Surrogate-model predictions

Within ML-estimated r²SCAN, migration of the sulfur interstitial in orthorhombic yttrium(III) fluoride (charge state -2) is found to have a migration barrier of 1.04 eV.

Within estimated HSE, a pair made of lithium at the aluminum position and chlorine at an interstitial site (Li_{Al}–Cl_{i}) in sapphire (aluminum(III) oxide) is found to have an Eb ((Li_{Al}–Cl_{i}) (q = -3) from Li_{Al} (q = -2) + Cl_{i} (q = -1), positive means attraction) of -0.16 eV.